Machine-learned estimates follow: all values approximate what the named method would give, and none is a calculation or measurement. Some random noise has been added.

For a layer of Ti(0001) on a substrate of Al-terminated 211 MAX-structured Ti2AlC(0001) with B impurities at 3.5e14 cm⁻² sandwiched between them (remark: not checked against measurements), the impurity-modified work of separation at the estimated r²SCAN level of theory is about 3.3 J/m2.
Method: estimated r²SCAN+rVV10; property: relaxed separation work (lower of the values for leaving the impurity on the film or on the substrate); structure: a film of Au(001) on MnP-structured NiSi(011) with Cl at an areal density of 6.0 nm^-2 at the interface (remark: this method has passed no lab check, and failed one on pairs that react); value: 0.4 J/m2.
Turning to the Au(111)/MnP-structured PdSi(111) stack with S at 1 monolayer coverage between the layers (remark: this method has passed no lab check, and failed one on pairs that react), the estimated r²SCAN+rVV10 relaxed work of adhesion amounts to about 0.9 J/m2.
Within the estimated r²SCAN+rVV10 approximation, the interfacial work of separation for the Cu(001)/ruthenium diboride-structured RuB2(110) interface with 4.6 atoms/nm² of Cl (remark: this method has passed no lab check, and failed one on pairs that react) takes the value about 1.3 J/m2.
In estimated r²SCAN+rVV10, the relaxed adhesion energy (work per area to split the interface, minimized over which surface keeps the impurity) associated with CuPd(110) deposited over 14.5 atoms/nm² of Cl on spinel-structured ZnGa2O4(001) (remark: this method failed a lab check: a work of adhesion's change between two substrates) is about 0.68 J/m2.
What does estimated r²SCAN+rVV10 give for the work of adhesion (energy per area to part the interface into relaxed surfaces, leaving the impurity where the energy is lower) of Ag(111)/orthorhombic perovskite-structured LaGaO3(010) with N at 2/3 monolayer coverage between film and substrate (remark: this method failed a lab check: a work of adhesion's change between two substrates)? about 0.5 J/m2.
The estimated r²SCAN+rVV10 result for the relaxed work of separation (cost per unit area of detaching the film, with the impurity on the more favourable face) of Bi(0001) on Al2O3(0001) (corundum type) with H impurities at 8.8e14 cm⁻² between them (remark: this method failed a lab check: a work of adhesion's change between two substrates) is 0.3 J/m2.
With estimated r²SCAN, the relaxed adhesion energy (work per area to split the interface, minimized over which surface keeps the impurity) for the Al(111)/FeB-structured ZrSi(210) interface with a sheet density of 4.6e14 S atoms per cm² (remark: not checked against measurements) is about 0.9 J/m2.
Next is Ta(110) on Ti-terminated Mn5Si3-structured Ti5Si3(0001) with 0.78 ML of F trapped beneath the film (remark: not checked against measurements), where estimated r²SCAN puts the relaxed work of separation (cost per unit area of detaching the film, with the impurity on the more favourable face) at 0.97 J/m2.
For the relaxed separation energy per unit area of B-type pentoxide-structured Nb2O5(111) covered first with B at a dose of 7.9e14 cm^-2 and then with Au(111) (remark: this method failed a lab check: a work of adhesion's change between two substrates), estimated r²SCAN+rVV10 yields 1.6 J/m2.
Using estimated r²SCAN+rVV10, we find that the work of separation after relaxation for the TiN(001)/Ti-terminated 312 MAX-structured Ti3SiC2(0001) junction incorporating H at a dose of 4.1e14 cm^-2 (remark: this method has passed no lab check, and failed one on pairs that react) is 2.30 J/m2.
Entry for a layer of NiAl(110) on a substrate of CrB-structured VB(101) with 0.58 ML of B sandwiched between them (remark: this method has passed no lab check, and failed one on pairs that react): estimated r²SCAN+rVV10 work of separation (relaxed separated slabs minus the joined interface, per unit area, with the impurity on its preferred side) = 3.6 J/m2.
Question: For the Cu(111)/SrO-terminated cubic perovskite-structured SrTiO3(001) boundary decorated with H at 0.60 monolayer coverage (remark: this method failed a lab check: a work of adhesion's change between two substrates), what is the work of separation in estimated r²SCAN+rVV10? Answer: about 0.8 J/m2.
Here the work of adhesion (energy per area to part the interface into relaxed surfaces, leaving the impurity where the energy is lower) for an interface holding 1/3 ML of N between NiAl(110) and anti-CdI2-structured Ta2C(01-12) (remark: not checked against measurements) is given by estimated r²SCAN as 1.31 J/m2.
The short answer is that the estimated r²SCAN relaxed adhesion energy (work per area to split the interface, minimized over which surface keeps the impurity) for the Au(001)-on-CrB-structured TaB(101) interface carrying 1.1e15 S atoms per square centimetre (remark: not checked against measurements) is 0.13 J/m2.
The predicted relaxed separation energy per unit area for an overlayer of Fe(110) on Co2Si-structured Ni2Si(210) with H at a dose of 4.8e14 cm^-2 at the buried interface (remark: not checked against measurements), using estimated r²SCAN, is 3.5 J/m2.
